Machine-learning estimates, not calculations

NaLuS2(10-14) [R-3m] covered by BiOBr(001) [P4/nmm] was studied in ML-predicted r2SCAN+rVV10, where its work of separation equals 0.5 J/m^2.
Fd-3m PrPt2(110) on Pm-3m ZrRh3(110) was studied in ML-predicted r2SCAN+rVV10, where its work of separation equals 4.2 J/m^2.